Estimated by a model fitted to DFT

1. diamond, In_C-Ti_C pair: ML-HSE06 binding energy (attraction positive) for In_C(+1) + Ti_C(0) → In_C–Ti_C(+1) 3.58 eV
2. 4H-SiC (P63mc), Al atom occupying a Si site next to In in place of one C atom: surrogate HSE06 binding energy of the -1 complex 0.27 eV
3. BN (F-43m), Ca_B-Na_B pair: surrogate HSE06 binding energy (positive if they attract) (Fermi level at the valence band's top) 2.18 eV
4. c-Si, Se on Si's site next to interstitial Co: ML-HSE06 (remark: shallow levels aren't counted) +2/+1 charge-state transition energy above the VBM 0.12 eV
5. ZrO2 (P21/c), B migration by the interstitial mechanism, monoclinic, charge -1: estimated HSE06 migration energy 1.8 eV
6. BeO (P63mc), migration of interstitial Sb, wurtzite, charge +1: estimated HSE06 migration barrier 1.54 eV
7. bulk 2H-WS2, C_S-Hf_W pair: estimated HSE06 (remark: shallow levels aren't counted) 0/-1 ionization level above the VBM 0.29 eV
8. monoclinic Ga2O3, barium on the gallium site next to substitutional manganese on the gallium sublattice: ML-predicted HSE06 binding energy of the 0 complex 0.69 eV